{"compound": "La2In4Te9", "space_group": "P21/m", "method": "ML-HSE06+D3", "estimated least direct gap [eV]": 1.02}
{"compound": "TlNdCa2O6", "space_group": "R3", "method": "ML-r2SCAN", "remark": "4f levels left out", "estimated least direct gap [eV]": 2.28}
{"compound": "NaAuF4", "space_group": "Cmc21", "method": "ML-HSE06", "estimated least direct gap [eV]": 4.50}
{"compound": "Hf2SiI5Br2", "space_group": "P1", "method": "ML-rev-vdW-DF2", "estimated least direct gap [eV]": 0.58}
{"compound": "SrNi3Se4", "space_group": "P2", "method": "ML-r2SCAN", "estimated least direct gap [eV]": 0.39}
{"compound": "Co2Sb4O11", "space_group": "Cc", "method": "ML-r²SCAN+U", "estimated least direct gap [eV]": 1.46}
{"compound": "Cu2SiHgSeS11", "space_group": "Pca21", "method": "ML-r²SCAN+rVV10", "estimated least direct gap [eV]": 1.34}
{"compound": "ErNb5O14", "space_group": "Pnma", "method": "ML-r2SCAN", "remark": "4f levels left out", "estimated least direct gap [eV]": 2.78}
{"compound": "CsPaOBr4", "space_group": "C2/m", "method": "ML-r²SCAN+rVV10", "estimated least direct gap [eV]": 2.55}
{"compound": "Cu2TeRuSe5", "space_group": "P1", "method": "ML-r2SCAN", "estimated least direct gap [eV]": 0.48}
{"compound": "PbSeCl2", "space_group": "Pna21", "method": "ML-HSE06", "estimated least direct gap [eV]": 3.19}
{"compound": "Mg2NbGaBN5", "space_group": "Pmn21", "method": "ML-HSE06", "estimated least direct gap [eV]": 3.54}